Estimates, from a fitted model

For each compound: ML-estimated Debye temperature [K]; ML-estimated thermal conductivity [W/mK]; ML-estimated Youngs modulus [GPa]
IrLiSi₂ is 380, 15.3, 185
Gd₃Si₂ is 270, 2.27, 105
CIrY is 320, 12.5, 166
Ba₂AsSbTe₀.₂Se₄.₈ is 190, 0.451, 42.2
V0.83Ta0.17 is 320, 18.2, 114
BiCd is 120, 10.2, 35.5
Pd₃Tl₂ is 200, 15.5, 86
MnTa₄Te₈ is 170, 1.71, 67
F₃KSr is 340, 3.16, 57
NdSbTm is 220, 7.8, 94
ZrFeP is 470, 8.9, 269
OS₂SmY is 330, 1.76, 109
As₂Ba₂Fe₃O₂ is 290, 2.66, 108
CaOs₀.₄Ru₀.₆In is 230, 5.8, 95
SrTe₃ is 180, 2.01, 45.0
GdCo is 230, 12.8, 80
Ti₂.₇₉Ni₂Sn₀.₂₁ is 400, 4.73, 179
BiIrMg is 210, 8.7, 91
PbPt0.9Co0.1Si is 200, 11.1, 87
cubic As₃Ge₃Mg₄Pd₇ (Im3̄m, no. 229) is 260, 13.8, 109
AuGeSm is 260, 2.13, 114
Ga₂LaRh₃ is 390, 23.0, 198
Sc₀.₈Hf₀.₂IrGe is 320, 2.73, 212
As₂F₂OSr₂Yb₂ is 250, 1.59, 91
EuPPd₃ is 200, 9.0, 104
monoclinic YHC₄O₉ (P2₁/c, no. 14) is 370, 2.59, 43.2
CuFeLuO₄ is 400, 4.83, 166
MnRh₄Sn is 300, 13.8, 194
Cu₂Ni₄O₁₄Sr₉ is 390, 2.03, 140
BCaPt₄ is 270, 33.1, 184
C₃NbTaTi is 720, 32.6, 515
Ga₂Fe₀.₅Cu₀.₅S₄ is 320, 2.80, 76